Machine-learning estimates, not calculations

According to ML-estimated HSE06, a single Mn atom replacing Hf and one W atom in place of a host Hf atom on neighbouring sites in m-HfO2 (remark: shallow levels aren't counted) has a transition level above valence band (-1/-2) of 4.08 eV.
According to estimated HSE06, Co_Si with a neighbouring V_Si, q = -1 in SiC (3C) has an activation energy for migration of 4.38 eV.
According to ML-predicted HSE06, one Ga atom in place of a host Zn atom with one Mn atom in place of a host Zn atom as its nearest neighbour in wurtzite ZnO [P63mc] has a binding energy associated with Ga_Zn(+1) + Mn_Zn(+1) → Ga_Zn–Mn_Zn(+2) of -0.43 eV.
According to estimated HSE06, Cu replacing a B atom next to Si at a B site in bulk hexagonal BN (remark: shallow levels aren't counted) has a position of the -2/-3 level above the VBM of 5.13 eV.
At the ML-estimated HSE06 level, the first-neighbour pair formed by a single P atom replacing Ge and Ga occupying one Ge site in α-quartz GeO2 [P3121] shows a fixed-charge binding energy (q = 0) of 1.04 eV.
At the ML-estimated HSE06 level, a complex of a P_Zr substitution and a F_i interstitial in HfZrO4 [Pc] (an ordered alloy) (remark: shallow levels aren't counted) shows a E(-2/-4) − E_VBM of 5.08 eV.
At the estimated HSE06 level, Mn in place of one Si atom next to substitutional Zr on the Si sublattice in β-Si3N4 [P63/m] (remark: shallow levels aren't counted) shows a ε(0/-1) − E_V of 2.04 eV.
According to ML-estimated HSE06, a C atom at an interstitial site next to a Cl_i interstitial in β-Ga2O3 [C2/m] has a binding energy (positive if they attract) (C_i(+1) + Cl_i(0) → C_i–Cl_i(+1)) of 0.73 eV.
At the surrogate HSE06 level, a nearest-neighbor pair of a V_Ga vacancy and a Si_Ga substitution in wurtzite GaN shows a binding energy of the pair in charge state -2 of 1.57 eV.
According to estimated HSE06, interstitial Mn, q = +2 in bixbyite Sc2O3 has a migration barrier of 1.17 eV.
At the ML-estimated HSE06 level, the In-on-Zn substitution as a nearest neighbour of I occupying one Te site in zinc-blende ZnTe shows an energy lowering upon pairing, I_Te(+1) + In_Zn(+1) + 2 e⁻ → I_Te–In_Zn(0) of 0.16 eV.
At the ML-predicted HSE06 level, N occupying one S site paired with Si substituting for Mo at nearest-neighbour distance in bulk 2H-MoS2 shows a binding energy of the complex formed via N_S(-1) + Si_Mo(-1) → N_S–Si_Mo(-2) of -0.27 eV.
According to ML-estimated HSE06, an extra Li atom between lattice sites and the Sn_Al substitutional defect side by side in wurtzite AlN (remark: shallow levels aren't counted) has a +2/0 level relative to the VBM of 3.71 eV.
At the surrogate HSE06 level, a complex of Sn on the Si site and interstitial Mn in Si-I shows a binding energy (positive if they attract) (Fermi level at mid-gap) of 0.17 eV.
At the ML-r2SCAN level, In_Si bound to a nearest-neighbour Si vacancy in fluorite-type CoSi2 shows an activation energy for migration of 2.25 eV.
At the estimated HSE06 level, the Sr_W-Mn_i complex in 2H-WSe2 (remark: shallow levels aren't counted) shows a thermodynamic charge transition level (+1/0) from the valence band of 0.34 eV.